Estimated by a model fitted to DFT

| Formula | Functional | Remark | Work of separation [J/m²] |
|---|---|---|---|
| MgPd(110) [Pm-3m]/IrGe4(0001) [P3_121] interface | surrogate r2SCAN+rVV10 | - | 2.27 |
| RhTe(10-10) [P6_3/mmc]/CaZrO3(001) [Pnma] interface | surrogate r2SCAN+rVV10 | this method failed a lab check: work of separation | 0.56 |
| I4/mmm MoSi2(101) on F-43m BeSe(110) | surrogate r2SCAN+rVV10 | this method failed a lab check: work of separation | 0.83 |
| LaGa2(10-12) [P6/mmm]/TaRu(101) [P4/mmm] interface | surrogate r2SCAN+rVV10 | - | 2.87 |